# Properties predicted by machine learning for materials that may not exist (not simulated directly)

crystal & space group & functional & C$_{12}$ [GPa] \\
\hline
MnPt$_{8}$ & Immm & ML-r2SCAN & 204 \\
Lu$_{2}$ZrIn & P4/mmm & ML-r2SCAN & 47 \\
Y$_{6}$Ni$_{2}$Be & P$\bar{6}$2m & ML-r2SCAN & 46 \\
Sc3RhIn3Sn2 & P-62m & ML-r2SCAN & 54 \\
LaY$_{2}$MgAg$_{2}$Au$_{2}$ & P3 & ML-r2SCAN & 61 \\
NdY$_{2}$PuS$_{2}$ & P4/mmm & ML-r2SCAN+rVV10 & 49 \\
Y$_{2}$ScNi$_{2}$ & C2/m & ML-r2SCAN & 57 \\
Ce$_{3}$MgAlS$_{7}$ & P6$_{3}$ & ML-r2SCAN & 33 \\